These calculated values have been blurred a little, so none is exact.

When interstitial Cu at the AlAs/GaAs(001) interface (1.56×10¹⁴ per cm²) is treated with approximate hybrid DFT (HSE06), the dopant energy in bulk AlAs relative to bulk GaAs is -0.19 eV.
The short answer is that the approximate DFT (r2SCAN) dopant energy in bulk Al₀.₂₅Ga₀.₇₅As relative to bulk GaAs for Cd replacing Al or Ga at the interface of Al₀.₂₅Ga₀.₇₅As grown on GaAs(001) (1.56×10¹⁴ per cm²) is 0.1 eV.
Checked the approximate hybrid DFT (HSE06) E(impurity in Ge) − E(impurity in Si) for S substituting for Ge or Si at the Ge/Si(001) heterointerface (1.69×10¹⁴ per cm²) and got -0.1 eV.
In the case of Be replacing Al or Ga at the interface of AlN grown on GaN(0001) (2.85×10¹⁴ per cm²), the dopant energy in bulk AlN relative to bulk GaN from approximate hybrid DFT (HSE06) is -0.1 eV.
Approximate DFT (r2SCAN) predicts the energy to move the impurity from the Si₀.₂₅Ge₀.₇₅ interior to the germanium interior for the Ge/Si₀.₂₅Ge₀.₇₅(001) heterojunction with an interfacial Ge or Si atom replaced by Te (1.59×10¹⁴ per cm²) (remark: the alloy is an ordered stand-in) to be about -0.02 eV.
For the impurity energy in bulk Si₀.₅Ge₀.₅ relative to bulk silicon for Cl as an interstitial at the interface of Si0.5Ge0.5 on Si(111) (1.95×10¹⁴ per cm²) (remark: the alloy is an ordered stand-in), the approximate DFT (r2SCAN) value is -0.3 eV.
Evaluating the dopant energy in bulk In₀.₅Ga₀.₅As relative to bulk InP for Fe replacing Ga or In at the interface of In₀.₅Ga₀.₅As grown on InP(001) (1.43×10¹⁴ per cm²) with approximate hybrid DFT (HSE06) gives about 0.2 eV.
Approximate hybrid DFT (HSE06) | Bi substituting for Ge or Si at the Ge/Si(001) heterointerface (1.69×10¹⁴ per cm²) | E(impurity in Ge) − E(impurity in Si) | 0.11 eV
We consider Sc replacing Ga or In at the interface of In₀.₅Ga₀.₅As grown on InP(001) (1.43×10¹⁴ per cm²), for which the approximate hybrid DFT (HSE06) dopant energy in bulk In₀.₅Ga₀.₅As relative to bulk InP is about 0.22 eV.
Next is Zn replacing Al or Ga at the interface of AlAs grown on GaAs(001) (1.56×10¹⁴ per cm²), where approximate hybrid DFT (HSE06) puts the dopant energy in bulk AlAs relative to bulk GaAs at 0.26 eV.
For S substituting for Ge or Si at the Ge/Si(001) heterointerface (1.69×10¹⁴ per cm²), the approximate hybrid DFT (HSE06) E(impurity in Ge) − E(impurity in Si) is -0.12 eV.
